ML estimates for materials that may not exist (not simulated directly)

[ML-r2SCAN meta-GGA] carbon in hexagonal close-packed cobalt at 400 K: free energy of segregation to grain boundaries = -0.58 eV
[ML-r2SCAN meta-GGA] Ni6In2Sn (P4/mmm, tetragonal): estimated band gap = 0.00 eV